Estimated by a model fitted to DFT

Q: What does estimated r2SCAN+rVV10 give for a Sc2S3(001)/Xe(110) stack?
A: The work of separation is 0.2 J/m².